ML estimates for real and hypothetical materials (not simulated directly).

With ML-HSE06 + spin-orbit coupling, we obtain for the Si₀.₂₅Ge₀.₇₅/GaAs₀.₇₅Sb₀.₂₅ heterojunction, coherently strained to (001)-oriented Si₀.₅Ge₀.₅ (remark: this method failed a lab check) a valence band discontinuity ΔEv (positive if higher in Si₀.₂₅Ge₀.₇₅) of -0.07 eV.
With ML-HSE06 + spin-orbit coupling, we obtain for the InAs₀.₁₂₅P₀.₈₇₅/Zn₀.₃₁₂₅Cd₀.₆₈₇₅S₀.₄₃₇₅Se₀.₅₆₂₅ heterojunction, coherently strained to (110)-oriented In₀.₆₂₅Ga₀.₃₇₅As (remark: this method failed a lab check) a valence band discontinuity ΔEv (positive if higher in InAs₀.₁₂₅P₀.₈₇₅) of 0.66 eV.
Calculations on the aluminum arsenide/In₀.₁₈₇₅Al₀.₈₁₂₅As₀.₁₂₅P₀.₈₇₅ heterojunction, coherently strained to (001)-oriented InP with ML-HSE06 + spin-orbit coupling (remark: this method failed a lab check) yield a valence band discontinuity ΔEv (positive if higher in AlAs) of 0.15 eV.
With ML-HSE06 + spin-orbit coupling, we obtain for the CdS₀.₇₅Te₀.₂₅/In₀.₆₂₅Al₀.₃₇₅P heterojunction, coherently strained to (110)-oriented InP (remark: this method failed a lab check) a valence band discontinuity ΔEv (positive if higher in CdS₀.₇₅Te₀.₂₅) of -0.14 eV.
With ML-HSE06 + spin-orbit coupling, we obtain for In0.375Ga0.625As/InAs0.3125P0.6875 on GaSb(110) (remark: this method failed a lab check) a valence band discontinuity ΔEv (positive if higher in In₀.₃₇₅Ga₀.₆₂₅As) of 0.35 eV.
Calculations on the In₀.₁₂₅Al₀.₈₇₅As/In₀.₁₂₅Al₀.₈₇₅As₀.₆₈₇₅Sb₀.₃₁₂₅ heterojunction, coherently strained to (001)-oriented In₀.₆₂₅Al₀.₃₇₅As with ML-HSE06 + spin-orbit coupling (remark: this method failed a lab check) yield a valence band discontinuity ΔEv (positive if higher in In₀.₁₂₅Al₀.₈₇₅As) of -0.25 eV.
Calculations on the In₀.₅Ga₀.₅As/Si₀.₀₆₂₅Ge₀.₉₃₇₅ heterojunction, coherently strained to (110)-oriented GaAs with ML-HSE06 + spin-orbit coupling (remark: this method failed a lab check) yield a valence band discontinuity ΔEv (positive if higher in In₀.₅Ga₀.₅As) of -0.30 eV.
Calculations on Si0.25Ge0.75/In0.125Ga0.875P on Si(001) with ML-HSE06 + spin-orbit coupling (remark: this method failed a lab check) yield a valence band discontinuity ΔEv (positive if higher in Si₀.₂₅Ge₀.₇₅) of 0.87 eV.
Calculations on the In₀.₅Ga₀.₅As₀.₅₆₂₅P₀.₄₃₇₅/Al₀.₈₇₅Ga₀.₁₂₅P heterojunction, coherently strained to (001)-oriented GaAs₀.₄₃₇₅P₀.₅₆₂₅ with ML-HSE06 + spin-orbit coupling (remark: this method failed a lab check) yield a valence band discontinuity ΔEv (positive if higher in In₀.₅Ga₀.₅As₀.₅₆₂₅P₀.₄₃₇₅) of 1.01 eV.
With ML-HSE06 + spin-orbit coupling, we obtain for the indium arsenide/GaP₀.₁₈₇₅Sb₀.₈₁₂₅ heterojunction, coherently strained to (001)-oriented InAs (remark: this method failed a lab check) a valence band discontinuity ΔEv (positive if higher in InAs) of -0.52 eV.
Calculations on the ZnS₀.₀₆₂₅Se₀.₉₃₇₅/zinc selenide heterojunction, coherently strained to (110)-oriented InP with ML-HSE06 + spin-orbit coupling (remark: this method failed a lab check) yield a valence band discontinuity ΔEv (positive if higher in ZnS₀.₀₆₂₅Se₀.₉₃₇₅) of -0.02 eV.
With ML-HSE06 + spin-orbit coupling, we obtain for the In₀.₃₁₂₅Al₀.₅Ga₀.₁₈₇₅As₀.₁₈₇₅P₀.₈₁₂₅/gallium arsenide heterojunction, coherently strained to (001)-oriented GaAs₀.₃₇₅Sb₀.₆₂₅ (remark: this method failed a lab check) a valence band discontinuity ΔEv (positive if higher in In₀.₃₁₂₅Al₀.₅Ga₀.₁₈₇₅As₀.₁₈₇₅P₀.₈₁₂₅) of -0.55 eV.